{"formula": "BaSrGeO4", "sg": "Pnma, #62", "xc": "ML-r²SCAN", "ion-clamped dielectric constant": 3.3}
{"formula": "Y6InAsSe12", "sg": "P1, #1", "xc": "ML-r²SCAN", "clamped-ion permittivity ε∞ computed with the r2SCAN functional": 9}
{"formula": "CuV2O6", "sg": "P21/c", "xc": "ML-HSE06, on the structure from r2SCAN", "ion-clamped dielectric constant": 4.8}
{"formula": "Rb4HgAs2", "sg": "R-3m, #166", "xc": "ML-HSE", "ion-clamped dielectric constant": 4.6}
{"formula": "ZrTi2O6", "sg": "P-31m, #162", "xc": "ML-HSE", "ion-clamped dielectric constant": 5.3}
{"formula": "LiGeSbSe3", "sg": "P2_1, #4", "xc": "ML-r²SCAN", "clamped-ion permittivity ε∞ computed with the r2SCAN functional": 12}
{"formula": "Na2PbMgO4", "sg": "P2/m, #10", "xc": "ML-HSE", "ion-clamped dielectric constant": 3.6}
{"formula": "strontium orthogermanate", "sg": "P4_2/ncm, #138", "xc": "ML-r²SCAN", "clamped-ion permittivity ε∞ computed with the r2SCAN functional": 3.6}
{"formula": "NaSr3NbS6", "sg": "R-3c, #167", "xc": "ML-HSE", "ion-clamped dielectric constant": 6.1}
{"formula": "AgCuVO4", "sg": "I-4, #82", "xc": "ML-r2SCAN+U and HSE06", "ion-clamped dielectric constant": 4.6}
{"formula": "Ca3Al2As4", "sg": "C2/c, #15", "xc": "ML-r2SCANh", "ion-clamped dielectric constant": 8}
{"formula": "K4NaNb5O15", "sg": "Pm", "xc": "ML-r2SCANh", "ion-clamped dielectric constant": 4.7}
{"formula": "Bi3HfAs2F7", "sg": "R3m, #160", "xc": "ML-r²SCAN", "ion-clamped dielectric constant": 8}
{"formula": "V2MoS4(SeS3)", "sg": "P2_1, #4", "xc": "ML-HSE", "ion-clamped dielectric constant": 8}
{"formula": "LiMg2InS4", "sg": "P3112", "xc": "ML-r²SCAN", "ion-clamped dielectric constant": 4.3}
{"formula": "Cs7Mo3O13", "sg": "P2_1/m, #11", "xc": "ML-r2SCAN+U and HSE06", "ion-clamped dielectric constant": 2.7}
{"formula": "Hf2Zr2AlRhF16", "sg": "P4/mbm, #127", "xc": "ML-r2SCAN+rVV10 and HSE06", "ion-clamped dielectric constant": 2.6}
{"formula": "YMn2AlO2(BO3)2", "sg": "C2/c", "xc": "ML-HSE", "ion-clamped dielectric constant": 3.3}
{"formula": "potassium pyrosulfate", "sg": "C2/c, #15", "xc": "ML-r²SCAN", "ion-clamped dielectric constant": 2.2}
{"formula": "ordered Cs0.5Rb0.5SmS2", "sg": "Pmma, #51", "xc": "ML-HSEsol", "ion-clamped dielectric constant": 4.5}
{"formula": "MgBeSi2Ge2Pb2O12", "sg": "P-1, #2", "xc": "ML-r²SCAN", "clamped-ion permittivity ε∞ computed with the r2SCAN functional": 3.5}
{"formula": "Rb7Cu3Pt6Se3S8", "sg": "C2, #5", "xc": "ML-HSE", "ion-clamped dielectric constant": 5.6}
{"formula": "RbAlS2", "sg": "I-42d, #122", "xc": "ML-r²SCAN", "clamped-ion permittivity ε∞ computed with the r2SCAN functional": 3.7}
{"formula": "VSi3Ag3Sn3O13", "sg": "P2/m, #10", "xc": "ML-r²SCAN", "clamped-ion permittivity ε∞ computed with the r2SCAN functional": 4.3}